Surrogate-model predictions

## rhombohedral Y<sub>2</sub>C (0001)/orthorhombic IrSi (010) interface
estimated r2SCAN+rVV10 results
ideal work of separation (W<sub>sep</sub>): 3.29 J/m²

## Pm-3m ErMg(111) on P-3m1 ZrS2(0001)
estimated r2SCAN+rVV10 results
remark: this method failed a lab check: work of separation
ideal work of separation (W<sub>sep</sub>): 2.22 J/m²

## cubic SrS (100)/rhombohedral Sb<sub>2</sub>Te<sub>3</sub> (0001) interface
estimated r2SCAN+rVV10 results
ideal work of separation (W<sub>sep</sub>): 0.33 J/m²

## hexagonal SrAgP (10-12)/cubic BaF<sub>2</sub> (111) interface
estimated r2SCAN+rVV10 results
ideal work of separation (W<sub>sep</sub>): 0.71 J/m²

## hexagonal Ta<sub>2</sub>AlC (0001)/triclinic CaGe<sub>2</sub>O<sub>5</sub> (010) interface
estimated r2SCAN+rVV10 results
remark: this method failed a lab check: work of separation
ideal work of separation (W<sub>sep</sub>): 2.3 J/m²

## Mo(110) on TiSi2(111) (C49 structure)
estimated r2SCAN+rVV10 results
remark: this method has passed no lab check, and failed one on pairs that react
separation work: 4.24 J/m²

## hexagonal Nb<sub>3</sub>Te<sub>4</sub> (10-10)/cubic YAg (100) interface
estimated r2SCAN+rVV10 results
ideal work of separation (W<sub>sep</sub>): 2.16 J/m²

## hexagonal VB<sub>2</sub> (10-12)/cubic TbAs (100) interface
estimated r2SCAN+rVV10 results
ideal work of separation (W<sub>sep</sub>): 2.52 J/m²